Read every value below as a machine-learned estimate of what the stated method would give, not as a calculation or measurement. Some random noise has been added.

If surrogate r2SCAN is used for substitutional N on the Si site in the interfacial region of NiGe/Si(110) (remark: an idealized interface), the resulting segregation energy per dopant atom is about -2.30 eV.
For the segregation energy of Al on the Si sublattice at the Si(001) face beneath a layer of amorphous Ga0.7La0.3O1.5 (remark: an idealized interface; a learned potential made the glass), surrogate r2SCAN yields -1.3 eV.
Entry for the Ti_i defect at the buried interface of YGa6-covered Si(111) (remark: an idealized interface): surrogate r2SCAN interfacial segregation energy = -1.1 eV.
For a system consisting of the complex formed when the Na_i defect joins a vacancy whose nearest neighbours include two N in Ge (remark: all defects neutral), the surrogate HSE06 binding energy of the added interstitial is 3.2 eV.
The surrogate HSE06 prediction for the pairing energy (isolated neutral defects minus neutral pair, positive if bound) of cuprite Cu2O containing one Te atom in place of a host O atom and Au at a site normally held by Cu as nearest neighbours is 0.5 eV.
Evaluating the relaxed work of separation (cost per unit area of detaching the film, with the impurity on the more favourable face) for Tl(0001)/CrB-type NbB(111) with a sheet density of 6.1e14 S atoms per cm² between film and substrate (remark: not checked against measurements) with surrogate r2SCAN gives 0.5 J/m2.
At the surrogate HSE06 level, the defect-defect binding energy for substitutional Na on the Hf site with an extra Co atom between lattice sites as its nearest neighbour in hafnon, HfSiO4 (remark: all defects neutral) is 8.4 eV.
The entry for the nearest-neighbour configuration of As occupying one O site and the Li_i defect in Ga2O3 (C2/m) records the surrogate HSE06 defect binding energy (pair and separate parts all uncharged, positive means bound) as 1.0 eV.
What does surrogate r2SCAN+rVV10 give for the work of adhesion (energy per area to part the interface into relaxed surfaces, leaving the impurity where the energy is lower) of an interface holding 0.40 ML of S between Nb(110) and Ti-ended 211 MAX-type Ti2AlN(0001) (remark: this method has passed no lab check, and failed one on pairs that react)? about 2.7 J/m2.
Within surrogate HSE06, the pair binding energy for the Fe interstitial paired with a single B interstitial at nearest-neighbour distance in zinc-blende ZnS (remark: all defects neutral) comes to about 3.1 eV.
Note on the Mo_i defect and an extra Mn atom between lattice sites on neighbouring sites in SnO (P4/nmm) (remark: all defects neutral): defect-defect binding energy with surrogate HSE06 is 0.75 eV.
The surrogate r2SCAN+rVV10 value of the work of separation (relaxed separated slabs minus the joined interface, per unit area, with the impurity on its preferred side) for a layer of Al(111) on a substrate of tetragonal zirconia-type HfO2(101) with H at a dose of 1.1e15 cm^-2 sandwiched between them (remark: this method failed a lab check: a work of adhesion's change between two substrates) is about 1.1 J/m².
Turning to B-type pentoxide-type Ta2O5(100) covered first with 1.1e15 atoms/cm² of Mg and then with Ta(110) (remark: this method failed a lab check: a work of adhesion's change between two substrates), the surrogate r2SCAN+rVV10 work of separation (relaxed separated slabs minus the joined interface, per unit area, with the impurity on its preferred side) amounts to about 2.53 J/m².
In this work, the pair binding strength (energy by which the neutral pair lies below its separate neutral constituents) for an extra Li atom between lattice sites and the H-on-Sb substitution in adjacent positions in the zinc-blende GaSb lattice at the surrogate HSE06 level is 1.6 eV.
Entry for the nearest-neighbour pair of one Mn atom in place of a host Ge atom and the Zr_i defect in Ge (remark: all defects neutral): surrogate HSE06 defect-defect binding energy = 2.6 eV.
Checked the surrogate HSE06 pair stabilization energy (energy saved by combining two neutral defects into a neutral complex) for the Se-on-Si substitution and substitutional Sr on the Si site on neighbouring sites in SiGe, ordered as zinc blende (the real alloy is random) and got 1.4 eV.
